Machine-learning estimates, not calculations

Q: What does estimated HSE give for a defect pair of a S-for-O substitution and a La-for-Zr substitution in HfZrO4 (space group No. 7) (chemically ordered alloy)?
A: The binding energy (positive if they attract) (between neutral defects) is 1.36 eV.

Task: estimate the ML-HSE result for a defect pair of a F-for-Ge substitution and a C-for-Si substitution in zincblende SiGe (chemically ordered alloy) (remark: shallow levels aren't counted).
Answer: transition level above valence band (+1/0) 0.72 eV

Task: estimate the surrogate HSE result for a defect pair of a Na-for-Al substitution and a N-for-O substitution in α-Al2O3 (remark: shallow levels aren't counted).
Answer: transition level above valence band (+1/0) 2.18 eV

Task: estimate the ML-HSE result for Ta on Y's site next to Zr on Y's site in cubic Y2O3 (space group Ia-3).
Answer: binding energy (positive if they attract) (Ta_Y(0) + Zr_Y(-1) → Ta_Y–Zr_Y(-1)) 0.47 eV

Q: What does ML-predicted HSE give for Ta on Si's site next to Y on Hf's site in HfSiO4 (space group I41/amd)?
A: The binding energy (positive if they attract) (Ta_Si(0) + Y_Hf(-1) → Ta_Si–Y_Hf(-1)) is 0.18 eV.

Task: estimate the ML-estimated HSE result for Lu on Zr's site next to Sr on Zr's site in monoclinic ZrO2 (space group P21/c) (remark: shallow levels aren't counted).
Answer: transition level above valence band (-1/-3) 1.66 eV

Q: What does ML-estimated HSE give for Sn on C's site next to interstitial O in C (space group Fd-3m) (remark: shallow levels aren't counted)?
A: The transition level below conduction band (+1/0) is 4.81 eV.

Q: What does ML-HSE give for a defect pair of a native Ga interstitial and a Se-for-N substitution in hexagonal GaN?
A: The binding energy (positive if they attract) (Se_N(+1) + Ga_i(+3) → Se_N–Ga_i(+4)) is -1.31 eV.